# Values estimated by a neural network for materials that may not exist (not first-principles results)

Formula; Symmetry; Theory; Ideal solar conversion efficiency of a 0.5 micron thick PV cell without phonon-assisted absorption [%]
BaGe(CO3)2; R-3, No. 148; ML-r²SCAN shifted to the HSE06 gap; 0.0
C30H16CuN6O2; P-1, No. 2; ML-r²SCAN+rVV10 shifted to the HSE06 gap; 12.7
La3ScBeO7; R-3, No. 148; ML-r²SCAN shifted to the HSE06 gap; 0.0
Ni6OCl11; Cm; ML-r²SCAN+U shifted to the HSE06 gap; 12.9
La4Cd2O7; C2/m, No. 12; ML-r²SCAN shifted to the HSE06 gap; 12.5
Ag2CuCoF6; P21/c, No. 14; ML-r²SCAN+U shifted to the HSE06 gap; 2.5
AgBi3SO4; P4/nmm; ML-r²SCAN shifted to the HSE06 gap; 10.7
Ba2SrSnSe4; P2/m; ML-r²SCAN+rVV10 shifted to the HSE06 gap; 8.9
TiAs4O12; P-1, No. 2; ML-r²SCAN+U shifted to the HSE06 gap; 0.0
PuGaSe2; Amm2, No. 38; ML-r²SCAN+rVV10 shifted to the HSE06 gap; 19.8
Ag4GaVO6; Pmn21, No. 31; ML-r²SCAN shifted to the HSE06 gap; 10.1
NaSrYWO6; F-43m, No. 216; ML-r²SCAN shifted to the HSE06 gap; 0.0
β-K2SO4-type K2SeO4; -; ML-r²SCAN shifted to the HSE06 gap; 0.0
Bi3IrS6; P21/m, No. 11; ML-r²SCAN+rVV10 shifted to the HSE06 gap; 25.2
CaAg2SnSe4; I222; ML-r²SCAN shifted to the HSE06 gap; 7.0
C6H14Cl4N4; Pnnm, No. 58; ML-r²SCAN+rVV10 shifted to the HSE06 gap; 0.0
La3Mg3In2Te3As3S2; P-1, No. 2; ML-r²SCAN+rVV10 shifted to the HSE06 gap; 19.6
InGa2MoO6; C2/c, No. 15; ML-r²SCAN+U shifted to the HSE06 gap; 6.4
AlTeBr; C2/m; ML-r²SCAN+rVV10 shifted to the HSE06 gap; 1.2
Pr3HfAg3As5F28; P-1, No. 2; ML-r²SCAN shifted to the HSE06 gap; 4.0
CuGaGeS4; I-4, No. 82; ML-r²SCAN shifted to the HSE06 gap; 5.9
TlCl5; C2/m; ML-r²SCAN+rVV10 shifted to the HSE06 gap; 2.9
TlMg2OsO6; C2/c, No. 15; ML-r²SCAN+U shifted to the HSE06 gap; 20.5
Sb2As3Se9; P21/c; ML-r²SCAN+rVV10 shifted to the HSE06 gap; 21.2
Tl3AsSe3; R3m, No. 160; ML-r²SCAN+rVV10 shifted to the HSE06 gap; 26.2
CdAl2ZrO6; R3, No. 146; ML-r²SCAN shifted to the HSE06 gap with spin–orbit coupling; 0.0
K2Mn3Se4; Ibam, No. 72; ML-r²SCAN+rVV10 shifted to the HSE06 gap; 1.9
Al3SnB6SbO16; C2, No. 5; ML-r²SCAN shifted to the HSE06 gap; 0.0
CsScAs2Se7; C2, No. 5; ML-r²SCAN+rVV10 shifted to the HSE06 gap; 20.4
CeNbO4Cl; C2/m, No. 12; ML-r²SCAN shifted to the HSE06 gap; 8.2
La2Cr2O7; C2/m, No. 12; ML-r²SCAN+U shifted to the HSE06 gap; 1.7
Fe3ReO8; P1; ML-r²SCAN shifted to the HSE06 gap; 7.7